Task: estimate the ML-r²SCAN result for Mn₂Ti₃SnO₁₂ (P-42₁m).
Answer: hole effective mass 2.05 m_e

Task: estimate the ML-r²SCAN result for filled skutterudite BaFe₄P₁₂.
Answer: plasma frequency 1.38 eV

Task: estimate the ML-r²SCAN+D3 result for amorphous Si43Ge34Te23 (remark: a learned potential made the glass).
Answer: estimated electronic gap not counting tail states 1.28 eV

Q: What does ML-HSE06 + spin-orbit coupling give for the Ga₀.₆₂₅Al₀.₃₇₅N–Al₀.₈₁₂₅In₀.₁₈₇₅N heterointerface on AlN(0001) (remark: this method failed a lab check)?
A: The conduction band lineup (In₀.₁₈₇₅Al₀.₈₁₂₅N measured from Al₀.₃₇₅Ga₀.₆₂₅N) is -0.25 eV.

Q: What does ML-r²SCAN+U give for Ni2Co3O8 (P-1)?
A: The estimated bandgap energy is 0.46 eV.

Q: What does ML-r²SCAN give for the (001) surface of Sm₅Zn₄Ir (P4/mmm)?
A: The work function is 3.64 eV.

Q: What does ML-HSE give for BaSeMg₂Zr₂N₆ (P2/c)?
A: The estimated bandgap energy is 2.04 eV.

Q: What does ML-r²SCAN+rVV10 give for Si26H36N2O10Zn (C2)?
A: The hole effective mass is 6.8 m_e.